These calculated values have been blurred a little, so none is exact

monoclinic HfO2 in P21/c, C on O's site next to Ti on Hf's site; approximate HSE06 (remark: C_O–Ti_Hf(+6) may not be converged; the host may rearrange around C_O(+6); C_O(+6) may not be converged); pairing energy (C_O^6+ + Ti_Hf^0 → (C_O–Ti_Hf)^6+, energy cost of separating the pair): 0.75 eV
monoclinic ZrO2, complex formed by a germanium-for-zirconium substitution and an aluminum-for-zirconium substitution; approximate HSE06; pairing energy (Al_Zr^1- + Ge_Zr^0 → (Al_Zr–Ge_Zr)^1-, energy cost of separating the pair): 0.31 eV
θ-Al2O3 in C2/m, Hf on Al's site next to a vacancy of O; approximate HSE06; pairing energy (Hf_Al^1- + V_O^0 → (Hf_Al–V_O)^1-, energy cost of separating the pair): 1.46 eV
4H-SiC in P63mc, Be on Si's site next to interstitial F; approximate HSE06 (remark: Be_Si–F_i can rearrange into a lower defect); pairing energy (Be_Si^2- + F_i^1+ → (Be_Si–F_i)^1-, energy cost of separating the pair): 2.27 eV
alpha-quartz SiO2, aluminum-for-silicon substitution; approximate HSE06; charge-state transition level (0/1-) referenced to the VBM: 0.62 eV